V2CoO6 [C2/m], (100) facet by ML-r2SCAN meta-GGA -> adsorption energy of H by r2SCAN -0.50 eV
Ag2Sr2Ba3 [C2/m], (20-1) facet by ML-RPBE -> adsorption energy of OH by RPBE -2.07 eV
MoCs3Se3 [C2/m], (001) facet by an ML model of the study of adsorption in HSE06 (starting from r²SCAN+rVV10's structures) -> adsorption energy of CO by HSE06 -0.24 eV
LaAgAuSi2 [I-4m2], (112) surface by ML-RPBE -> adsorption energy of N by RPBE -0.41 eV
CdInSbS [R3m], (11-20) surface by an ML model of the study of adsorption in HSE06 (starting from r²SCAN's structures) -> adsorption energy of N by HSE06 1.90 eV
Cu2La5Sb [I4/mcm], (001) facet by an ML model of the study of adsorption in HSE06 (starting from r²SCAN's structures) -> adsorption energy of CO by HSE06 -2.66 eV
NbZrN [P4/nmm], (110) facet by ML-RPBE -> adsorption energy of H by RPBE -0.95 eV
Ga4Ti2Ca [I4/mmm], (101) facet by ML-RPBE -> adsorption energy of H by RPBE -0.31 eV
Ge3CN2 [P-3m1], (0001) facet by ML-RPBE -> adsorption energy of H by RPBE 0.12 eV
Sn3FeLa [Cmmm], (131) facet by ML-r2SCAN meta-GGA -> adsorption energy of CO by r2SCAN -1.81 eV
MgAs [I41md], (110) surface by ML-RPBE -> adsorption energy of H by RPBE 0.12 eV
InNi2Ba2 [P4/mbm], (201) facet by ML-RPBE -> adsorption energy of N by RPBE -0.21 eV
WMgO4 [P2_1/c], (11-1) facet by an ML model of the study of adsorption in HSE06+D4 (starting from r²SCAN's structures) -> adsorption energy of NH3 by HSE06+D4 -1.51 eV
Sn3V3S8O4 [C2/m], (001) facet by ML-r2SCAN meta-GGA -> adsorption energy of F by r2SCAN 0.66 eV
Zr4AuInC2 [P-6m2], (10-12) surface by ML-RPBE -> adsorption energy of OH by RPBE -2.17 eV
Ni7Ta2Gd3 [R-3m], (10-14) facet by ML-RPBE -> adsorption energy of CH3 by RPBE 0.09 eV